Properties predicted by machine learning for known or invented materials (not calculations).

LaAl0.5Sc0.5O3/LaAl0.75Sc0.25O3 on AgNbO3(001) by an ML model of a dielectric-dependent hybrid with spin–orbit coupling (remark: this method failed a lab check) → valence-band offset (LaAl0.5Sc0.5O3 minus LaAl0.75Sc0.25O3) -0.05 eV
Sr6Y2Al4O15 (C2), La on Sr's site, in the growth that favours it most by ML-r2SCAN with HSE06 band edges (remark: further charges may be stable) → formation energy with the Fermi level at midgap -1.24 eV
Mn3Cr2Si3O12 garnet, (110) surface by ML-DFT (r2SCAN) → valence band maximum below the vacuum level 5.01 eV
KCuMg3V3O12 (C2/c, monoclinic), (100) surface by ML-r2SCAN+rVV10 → valence band maximum below the vacuum level 5.96 eV
zinc (P63/mmc, hexagonal), zinc interstitial migration, path: the easiest by ML-r2SCAN on a learned potential's paths → migration energy barrier 0.01 eV
Sc3TiCo4 (P4/mmm, tetragonal) by ML-DFT (r2SCAN) → shear modulus 74 GPa
Re3B–SiGe(100) interface by ML-DFT (r2SCAN) → interfacial energy 1.55 J/m²
YSc3Ni4 (P21/m), Y and Ni on each other's sites, charge: 0 by ML-DFT (r2SCAN) → ΔE for site exchange of a nearby atom pair 2.60 eV